Estimates, from a fitted model

Worth remembering: Si0.0101Ti0.9969S2 has an ML-estimated conduction-band effective mass of 0.61 m₀.
Worth remembering: CaNiC2O6 (R-3, rhombohedral) has an ML-estimated conduction-band effective mass of 4.1 m₀.